Estimated by a model fitted to DFT

[ML-predicted r2SCAN] ZnSe (space group F-43m), migration of interstitial Al, zinc-blende, charge -1: activation energy for migration = 1.02 eV
[surrogate r2SCAN] LaAlO3 (space group R-3c), chromium migration by the interstitial mechanism, rhombohedral, charge +2: long-range migration barrier = 1.71 eV
[ML-HSE06] Si3N4 (space group P63/m), Ta migration by the interstitial mechanism, β-phase, charge +1: long-range migration barrier = 1 eV
[ML-predicted HSE06] CdTe, F_i in the -1 charge state, zinc-blende: migration barrier = 0.94 eV